Surrogate-model predictions

crystal	space group	system	theory	remark	result
h-BN	-	bromine dopant on a nitrogen site complexed with a magnesium dopant on a boron site	surrogate HSE06 hybrid DFT	-	association energy ((Br_N–Mg_B) (q = +2) from Br_N (q = +2) + Mg_B (q = 0), positive = bound) 1.99 eV
InGaZnO4	P2/m	magnesium dopant on an indium site complexed with sodium in an interstitial position, an ordered alloy	ML-predicted HSE06 hybrid DFT	-	association energy ((Mg_In–Na_i) (q = +1) from Mg_In (q = 0) + Na_i (q = +1), positive = bound) 0.18 eV
Y2O3	Ia-3	Ar migration by the interstitial mechanism, bixbyite, charge 0	ML-estimated r2SCAN meta-GGA	-	migration barrier 1.26 eV
4H-SiC	-	arsenic dopant on a silicon site complexed with a cadmium dopant on a carbon site	estimated HSE06 hybrid DFT	shallow levels aren't counted	donor level (+1/0) above Ev 0.91 eV
diamond (C)	-	chlorine in an interstitial position complexed with lithium in an interstitial position	ML-predicted HSE06 hybrid DFT	shallow levels aren't counted	double donor level (+2/+1) below Ec 3.92 eV
monoclinic ZrO2	P21/c	boron dopant on a zirconium site complexed with a magnesium dopant on a zirconium site	estimated HSE06 hybrid DFT	shallow levels aren't counted	donor level (+1/0) below Ec 4.38 eV
2H-WSe2	-	lithium dopant on a tungsten site complexed with beryllium in an interstitial position	estimated HSE06 hybrid DFT	-	association energy ((Li_W–Be_i) (q = -1) from Li_W (q = -2) + Be_i (q = +1), positive = bound) 2.86 eV
α-quartz SiO2	-	fluorine dopant on an oxygen site complexed with beryllium in an interstitial position	ML-estimated HSE06 hybrid DFT	-	association energy (neutral defects, positive = bound) 1.54 eV
α-Al2O3	R-3c	Ag on Al's site next to Ti on Al's site	ML-HSE06 hybrid DFT	shallow levels aren't counted	donor level (+1/0) below Ec 7.23 eV
beta-Si3N4	P63/m	As on N's site next to Ca on Si's site	ML-HSE06 hybrid DFT	-	association energy ((As_N–Ca_Si) (q = 0) from As_N (q = 0) + Ca_Si (q = 0), positive = bound) 2.89 eV
zinc-blende AlAs	-	fluorine dopant on an arsenic site complexed with potassium in an interstitial position	estimated HSE06 hybrid DFT	shallow levels aren't counted	transition level (+1/−1) above Ev 1.44 eV
Pt	Fm-3m	Na migration by the vacancy mechanism, fcc, on Pt's site, paired with a vacancy of Pt	ML-r2SCAN meta-GGA	-	migration barrier 1.67 eV
zinc-blende GaAs	F-43m	Mg on Ga's site next to Ti on Ga's site	ML-HSE06 hybrid DFT	shallow levels aren't counted	acceptor level (0/−1) above Ev 0.98 eV
cubic In2O3	-	magnesium dopant on an indium site complexed with a sodium dopant on an indium site	ML-predicted HSE06 hybrid DFT	-	association energy ((Mg_In–Na_In) (q = -2) from Mg_In (q = -1) + Na_In (q = -1), positive = bound) 0.16 eV
wurtzite ZnO	-	aluminum dopant on a zinc site complexed with a zirconium dopant on a zinc site	surrogate HSE06 hybrid DFT	-	association energy ((Al_Zn–Zr_Zn) (q = +3) from Al_Zn (q = +1) + Zr_Zn (q = +2), positive = bound) -0.87 eV
zinc-blende SiGe	-	bismuth dopant on a germanium site complexed with a carbon dopant on a silicon site, an ordered alloy	ML-predicted HSE06 hybrid DFT	-	association energy ((Bi_Ge–C_Si) (q = 0) from Bi_Ge (q = +1) + C_Si (q = 0) + e⁻, positive = bound) 0.43 eV
rhombohedral perovskite LaAlO3	-	calcium dopant on a lanthanum site complexed with cobalt in an interstitial position	ML-predicted HSE06 hybrid DFT	shallow levels aren't counted	acceptor level (0/−1) above Ev 4.51 eV
cubic InP	F-43m	nitrogen dopant on a phosphorus site complexed with nickel in an interstitial position	ML-predicted HSE06 hybrid DFT	-	association energy ((N_P–Ni_i) (q = +2) from N_P (q = 0) + Ni_i (q = +2), positive = bound) 0.08 eV
MgO	Fm-3m	migration of the arsenic interstitial, rock-salt, q = +5	surrogate r2SCAN meta-GGA	-	migration barrier 3.03 eV
hexagonal GaN	-	carbon dopant on a gallium site complexed with manganese in an interstitial position	ML-HSE06 hybrid DFT	-	association energy ((C_Ga–Mn_i) (q = 0) from C_Ga (q = +1) + Mn_i (q = 0) + e⁻, positive = bound) 2.05 eV
HfO2	Pca21	nitrogen dopant on an oxygen site complexed with a nitrogen dopant on an oxygen site	ML-HSE06 hybrid DFT	shallow levels aren't counted	triple donor level (+3/+2) above Ev 1.72 eV
2H-MoS2	P63/mmc	interstitial H next to interstitial Ni	surrogate HSE06 hybrid DFT	shallow levels aren't counted	double donor level (+2/+1) above Ev 0.08 eV
TiO2	P42/mnm	migration of the palladium interstitial, rutile, q = +4	ML-estimated HSE06 hybrid DFT	-	migration barrier 1.57 eV
diamond cubic Si	-	substitutional cobalt complexed with substitutional tin	surrogate HSE06 hybrid DFT	shallow levels aren't counted	donor level (+1/0) above Ev 0.32 eV
CuAu-I ordered InGaAs2	P-4m2	F on As's site next to Sr on Ga's site, an ordered alloy	surrogate HSE06 hybrid DFT	-	association energy ((F_As–Sr_Ga) (q = +1) from F_As (q = +2) + Sr_Ga (q = -1), positive = bound) 1.78 eV
diamond-cubic Ge	Fd-3m	substitutional arsenic complexed with substitutional zinc	estimated HSE06 hybrid DFT	-	association energy (neutral defects, positive = bound) 1.62 eV
SnO	P4/nmm	carbon–vacancy pair moving on the oxygen sublattice, tetragonal, q = 0	ML-HSE06 hybrid DFT	-	migration barrier 1.52 eV
hexagonal La2O3	-	manganese dopant on a lanthanum site complexed with a scandium dopant on a lanthanum site	ML-HSE06 hybrid DFT	-	association energy ((Mn_La–Sc_La) (q = +3) from Mn_La (q = +2) + Sc_La (q = +1), positive = bound) 0.23 eV
ZnTe	F-43m	migration of the nitrogen interstitial, zinc-blende, q = +1	surrogate HSE06 hybrid DFT	-	migration barrier 0.92 eV
zircon (ZrSiO4)	-	arsenic dopant on a silicon site complexed with a titanium dopant on a zirconium site	ML-estimated HSE06 hybrid DFT	-	association energy (neutral defects, positive = bound) 1.77 eV
β-Ga2O3	-	cadmium dopant on a gallium site complexed with a magnesium dopant on a gallium site	ML-estimated HSE06 hybrid DFT	shallow levels aren't counted	acceptor level (0/−1) above Ev 1.04 eV
zinc-blende GaP	F-43m	oxygen dopant on a phosphorus site complexed with a tantalum dopant on a gallium site	ML-estimated HSE06 hybrid DFT	-	association energy ((O_P–Ta_Ga) (q = 0) from O_P (q = 0) + Ta_Ga (q = 0), positive = bound) 1.1 eV